compound & theory & remark & separation energy per unit area [J m⁻²] \\
\hline
SbI$_2$ bilayer & ML-r2SCAN+rVV10 & this method failed a lab check & 0.208 \\
MnGeTe$_3$ bilayer & ML-r2SCAN+rVV10 & this method failed a lab check & 0.325 \\
BaPTe$_3$ bilayer & ML-r2SCAN+rVV10 & this method failed a lab check & 0.284 \\
LiNH$_3$Br bilayer & ML-r2SCAN+rVV10 & this method failed a lab check & 0.303 \\
bilayer RbTaCl6 & ML-r2SCAN+rVV10 & this method failed a lab check & 0.225 \\
Cu$_2$As$_4$S$_3$Cl$_2$ bilayer & ML-r2SCAN+rVV10 & this method failed a lab check & 0.351 \\
bilayer RbRe2O4F7 & ML-r2SCAN+rVV10 & this method failed a lab check & 0.287 \\
MgNiS$_4$ bilayer & ML-r2SCAN+rVV10 & this method failed a lab check & 0.381 \\
bilayer ZnAu$_2$S$_4$ (space group 186) & ML-r2SCAN+rVV10 & this method failed a lab check & 0.340 \\
Nb$_2$O$_5$ bilayer & ML-r2SCAN+rVV10 & this method failed a lab check & 0.435 \\
MgFe$_2$Se$_4$ bilayer & ML-r2SCAN+rVV10 & this method failed a lab check & 0.318 \\
Nb$_2$CuS$_4$ bilayer & ML-r2SCAN+rVV10 & this method failed a lab check & 0.404 \\
Ga$_2$Te$_5$ bilayer & ML-r2SCAN+rVV10 & this method failed a lab check & 0.280 \\
La$_2$GaI$_2$ bilayer & ML-r2SCAN+rVV10 & this method failed a lab check & 0.217 \\
Bi bilayer (group 64) & ML-r2SCAN+rVV10 & this method failed a lab check & 0.374 \\
BiS$_2$ bilayer & ML-r2SCAN+rVV10 & this method failed a lab check & 0.374 \\